Formula & Symmetry & System & Method & Remark & Result \\
\hline
CrPbS4 & P4/n, no. 85 & neutral vacant S site (Va(S)), μ_S at the S-rich limit & ML-HSE06+D3 & - & energy of formation 0.50 eV \\
RuGa & P213 & - & ML-DD-RSH-CAM with spin-orbit coupling & - & predicted band gap 0.57 eV \\
amorphous magnesium aluminum oxynitride (Mg0.91Al0.09O0.734N0.207) & - & - & ML-r2SCAN with HSE06's shift & a learned potential made the glass; this method failed a lab check & predicted Tauc gap 3.08 eV \\
Au & Fm-3m & dilute Nb solute & ML-DFT-r2SCAN & - & enthalpy of solution from the pure element 0.14 eV \\